Estimated by a model fitted to DFT

| formula | theory | remark | work of separation [J/m²] |
|---|---|---|---|
| monoclinic Ga$_{2}$O$_{3}$(100)/Na$_{3}$AgO$_{2}$(110) | surrogate r²SCAN+rVV10 | - | 1.2 |
| WC(10$\bar{1}$0)/cubic CuI(111)A | surrogate r²SCAN+rVV10 | this method failed a lab check: work of separation | 1.2 |
| ZrTe(10$\bar{1}$1)/PdSi(101) | surrogate r²SCAN+rVV10 | - | 2.3 |
| Sr(111) on a Ti-terminated Ti$_{2}$GaC(0001) substrate | surrogate r²SCAN+rVV10 | this method has passed no lab check, and failed one on pairs that react | 1.89 |
| PbS(111)/WS$_{2}$(0001) | surrogate r²SCAN+rVV10 | - | 0.25 |
| HfTe$_{2}$(0001)/NiAl(110) | surrogate r²SCAN+rVV10 | - | 0.56 |
| Ni$_{3}$Sn$_{4}$(001)/YPt$_{3}$(110) | surrogate r²SCAN+rVV10 | - | 3.34 |
| P21/c Ca3WO6(001) on P63mc InN(10-10) | surrogate r²SCAN+rVV10 | - | 1.55 |
| B(01$\bar{1}$2)/Ba$_{2}$ZnSb$_{2}$(010) | surrogate r²SCAN+rVV10 | - | 1.39 |
| Zr$_{5}$Ge$_{3}$(10$\bar{1}$0)/Zr$_{5}$Si$_{3}$(10$\bar{1}$0) | surrogate r²SCAN+rVV10 | - | 4.69 |
| Pbca ZnAs(100) on R-3m KLaO2(10-14) | surrogate r²SCAN+rVV10 | - | 0.55 |
| LiAlGe(110)/ZrCoBi(110) | surrogate r²SCAN+rVV10 | - | 2.34 |
| ZrC(100)/Re(10$\bar{1}$0) | surrogate r²SCAN+rVV10 | - | 3.6 |
| tetragonal BaTiO$_{3}$(110)/Si(100) | surrogate r²SCAN+rVV10 | - | 2.15 |
| Ag$_{2}$GeS$_{3}$(010)/LiAlGe(110) | surrogate r²SCAN+rVV10 | - | 1.02 |
| LaCuO$_{3}$(11$\bar{2}$0)/IrSi(101) | surrogate r²SCAN+rVV10 | - | 3.45 |